{"compound": "Rb2PbSi3S9", "space_group": "P63/m", "method": "ML-r²SCAN", "density [g/cm³]": 3.08}
{"compound": "NaReO₄", "space_group": "P1̄, triclinic", "method": "ML-r²SCAN", "estimated gap slope with log volume [eV]": 0.59}
{"compound": "K₃InSb₂", "space_group": "Ibam, orthorhombic", "method": "ML-r²SCAN+rVV10 shifted to the HSE06 gap", "onset of direct absorption at 1 per μm [eV]": 1.42}
{"compound": "Ce2SCl4", "space_group": "C2/c", "method": "ML-r²SCAN+U", "distance to the next valence band of its spin [eV]": 0.000}